Formula, Symmetry, Theory, Result
Cs6LaNpPt2Se2S6, "Imm2, #44", ML-r²SCAN+rVV10 shifted to the HSE06 gap, optical absorption edge at 10 μm⁻¹ (direct transitions only) 2.07 eV
ordered BaGa0.5Al0.5, "Imm2, #44", ML-r2SCAN, ρ 4.27 g/cc
La2ScPt2, "P2_1/m, #11", ML-r2SCAN, Q_LSP (−ε′/ε″) at 633 nm 0.35
BaTa12TiV2, Imm2, ML-r2SCAN, R(550 nm) 52.9 %
CsK7H24Pb4S24, "P2_1, #4", ML-r2SCAN, phonon free energy at 200 K 95.7 meV atom⁻¹
MgTiBe2Zn3O8, R-3m, ML-r2SCAN, bulk-to-shear modulus ratio 2.29
BaTiS3 (barium titanium sulfide), "P2_12_12, #18", ML-HSE06, predicted smallest direct gap 1.16 eV
Sb3AsSe6, "P2_1/m, #11", ML-r²SCAN+rVV10 shifted to the HSE06 gap, birefringence in the long-wavelength limit 0.85